Estimates from a network trained on simulations for materials that may not exist (not calculations):

formula; space group; system; method; remark; (0/−1) CTL above the VBM [eV]
Na6Er(BO3)3; P21/c; Na vacancy; ML-DD-RSH-CAM; "further charges may be stable; 4f levels left out"; 2.42
RbMg4P3; P2_1, #4; Mg-site vacancy (V_Mg); ML-r2SCAN+rVV10 with HSE06 band edges; further charges may be stable; 0.48
CsHoZnTe3; Cmcm; Li on Zn's site; ML-r2SCAN+rVV10 with HSE06 band edges; "further charges may be stable; 4f levels left out"; 0.06
PmScSiO5; P21/c; interstitial O; ML-HSE; "further charges may be stable; 4f levels left out"; 2.61
GaInSb2; I-42d; V on Ga's site; ML-HSE; further charges may be stable; 0.57
GeTiO4; P2_1, #4; Cl atom occupying an O lattice site (Cl_O); ML-HSE; further charges may be stable; 3.89
Cd5TeS4; I-4m2, #119; As atom occupying a S lattice site (As_S); ML-r2SCAN+rVV10 with HSE06 band edges; further charges may be stable; 0.44
CaMoO4; I4_1/a, #88; Li atom occupying a Ca lattice site (Li_Ca); ML-r2SCAN with HSE06 band edges; further charges may be stable; 0.97
BaSb2O6; P-31m; P on O's site; ML-r2SCAN with HSE06 band edges; further charges may be stable; 3.75
K2Li2SnS4; P4/n, #85; K-site vacancy (V_K); ML-r2SCAN+rVV10 with HSE06 band edges; further charges may be stable; 0.84
HfO2; P3121; Ta on Hf's site; ML-r2SCAN with HSE06 band edges; further charges may be stable; 5.42
Sr2Ta2O7; C2/m, #12; W atom occupying a Ta lattice site (W_Ta); ML-r2SCAN with HSE06 band edges; further charges may be stable; 5.30
Na2MgSi5O12; P2/c; Fe on Mg's site; ML-HSE; further charges may be stable; 6.06
W2PdS6; C2/m, #12; Pd-on-W antisite (Pd_W); ML-HSE; further charges may be stable; 0.42
Ba3SiO5; I4/mcm, #140; Al atom occupying a Si lattice site (Al_Si); ML-r2SCAN with HSE06 band edges; further charges may be stable; 0.66
InSbSe; Pm, #6; Sb-site vacancy (V_Sb); ML-HSE; further charges may be stable; 0.68